- CsLaCdSe3 in No. 2: ML-HSE06 hybrid DFT below-gap reflectance 0.141
- Cs2Ti2FeCo9O12 in No. 1: ML-r2SCAN and HSE06 below-gap reflectance 0.136
- Sr2Sb2OMn2Cl2 in No. 139: ML-r2SCAN+U and HSE06 below-gap reflectance 0.214
- TlCOF3 in No. 14: ML-HSE06 hybrid DFT below-gap reflectance 0.0515
- Cs3ReF8 in No. 186: ML-r2SCAN and HSE06 below-gap reflectance 0.0391
- In2Hf2O7 in No. 9: ML-r2SCAN and HSE06 below-gap reflectance 0.116
- C6H7N5O4S in No. 2: ML-r2SCAN meta-GGA below-gap reflectance 0.0630
- Sr4Ti3O10 in No. 139: ML-HSE06 hybrid DFT below-gap reflectance 0.136
- Cs2Tl2CrSnF13 in No. 1: ML-HSE06 hybrid DFT below-gap reflectance 0.0446
- Sm3AlS6 in No. 36: ML-HSE06 hybrid DFT below-gap reflectance 0.163
- quadruple perovskite SrCu3Sn4O12: ML-r2SCAN meta-GGA below-gap reflectance 0.144
- sodium bromide in No. 164: ML-HSE06 hybrid DFT below-gap reflectance 0.0596
- BiSnO(PO4) in No. 1: ML-HSE06 hybrid DFT below-gap reflectance 0.111
- SrLaAsO in No. 160: ML-r2SCAN and r2SCAN+rVV10 below-gap reflectance 0.214
- SrV3O8 in P-1: ML-r2SCAN+U and HSE06 below-gap reflectance 0.125
- Ta2CrGa2W4O21 in No. 14: ML-r2SCAN meta-GGA below-gap reflectance 0.164
- Mg7MnSi4O16 in No. 2: ML-HSE06 hybrid DFT below-gap reflectance 0.0609
- SmRhSe3 in Pnma: ML-HSE06 hybrid DFT below-gap reflectance 0.324
- W2Cr2O7 in No. 1: ML-r2SCAN+U and HSE06 below-gap reflectance 0.201
- Ba3Ni2O6 in No. 167: ML-r2SCAN+U and PBEsol+U below-gap reflectance 0.176
- caesium permanganate in No. 14: ML-r2SCAN meta-GGA below-gap reflectance 0.068
- LaScF6 in No. 225: ML-HSE06 hybrid DFT below-gap reflectance 0.0272
- RhNbO4 in Cmcm: ML-r2SCAN meta-GGA below-gap reflectance 0.185
- LiTiMn2O6 in No. 5: ML-r2SCAN+U and HSE06 below-gap reflectance 0.167
- Ca4B6O12Te in No. 217: ML-r2SCAN meta-GGA below-gap reflectance 0.083
- SbAlTeSe in I212121: ML-r2SCAN meta-GGA below-gap reflectance 0.275
- bismuth orthoniobate in No. 30: ML-HSE06 hybrid DFT below-gap reflectance 0.155
- lutetium orthoniobate in No. 141: ML-r2SCAN meta-GGA below-gap reflectance 0.107
- Ba2LaNpS6 in No. 29: ML-r2SCAN and r2SCAN+rVV10 below-gap reflectance 0.195
- SrYMgCoO6 in No. 7: ML-r2SCAN+U and HSE06 below-gap reflectance 0.184
- BaCdGa4O8 in No. 44: ML-r2SCAN meta-GGA below-gap reflectance 0.094
- BiPO4 in I41/a: ML-r2SCAN meta-GGA below-gap reflectance 0.126